Surrogate-model predictions for real and hypothetical materials:

ML-r2SCAN predicts that the (100) surface of Li2Tl2PuS4 in C2/m, No. 12 has a valence band maximum below the vacuum level of 4.7 eV.
ML-r2SCAN+rVV10 predicts that the (210) surface of RbSrBi in Pnma, No. 62 has a valence band maximum below the vacuum level of 3.3 eV.